Read every value below as a machine-learned estimate of what the stated method would give, not as a calculation or measurement. Some random noise has been added.

The interfacial dopant segregation energy for a single Na interstitial at the junction of VSi2 and Ge(111) (remark: an idealized interface), according to ML-r2SCAN, is -0.47 eV.
The ML-r2SCAN value of the solute segregation energy (energy with the dopant at its preferred interface site less that with it in the semiconductor) for an extra vanadium atom between lattice sites at the interface between NbNi3 and Si(001) (remark: an idealized interface) is -2.4 eV.
For the interface segregation energy (referenced to the dopant inside the semiconductor, negative if the best interface site attracts it) for the Al_Ge substitutional defect at the interface of Ge(111) with an overlayer of Ta (bcc) (remark: an idealized interface), the ML-r2SCAN value is -0.02 eV.
Checked the ML-r2SCAN best-site segregation energy (interface minus semiconductor interior) for ScGe on Si(001) with interstitial N at the interface (remark: an idealized interface) and got about -2.16 eV.
For a system consisting of one Sn atom in place of a host Ge atom at the BaSi/Ge(111) interface (remark: an idealized interface), the ML-r2SCAN segregation energy per dopant atom is about -0.68 eV.
With ML-r2SCAN, the bulk-to-interface transfer energy (dopant energy at the best interface site minus that in the semiconductor) for a single vanadium interstitial at the Si(001) face beneath a layer of Hf (hcp) (remark: an idealized interface) is about -2.1 eV.
Applied to a single Sn atom replacing Si at the interface that Si(001) forms with a-Si0.9Ge0.1O2 (remark: an idealized interface; a learned potential made the glass), ML-r2SCAN gives the solute segregation energy (energy with the dopant at its preferred interface site less that with it in the semiconductor) as -0.5 eV.
With ML-r2SCAN, the segregation energy (energy change on moving the dopant from inside the semiconductor to its most stable interface site) for the Au interstitial at the interface of Hf3Ge2 on Si(001) (remark: an idealized interface) is -2.5 eV.
ML-r2SCAN | the Ge-on-Si substitution placed at the Sc5Si3-on-Si(111) interface (remark: an idealized interface) | segregation energy | about 0.1 eV
